Machine-learning estimates, not calculations

Crystal  Space group  Case  Method  Remark  Result
alpha-Al2O3  R-3c  (v_O–Se_O) defect complex  estimated HSE06  shallow levels aren't counted  (+/0) thermodynamic transition level above the valence band edge 4.2 eV
α-quartz SiO2  P3221  (Na_i–P_O) defect complex  ML-HSE06  shallow levels aren't counted  (0/2−) thermodynamic transition level above the valence band edge 7.35 eV